Estimated by a model fitted to DFT

estimated r2SCAN+rVV10 predicts that the hexagonal tungsten mononitride (10-12)/orthorhombic palladium diselenide (001) interface (remark: this method failed a lab check: work of separation) has a work of separation of 2.77 J m-2.

estimated r2SCAN+rVV10 predicts that Fm-3m Rh(111) on C2/m TaSb2(10-1) has a work of separation of 2.7 J m-2.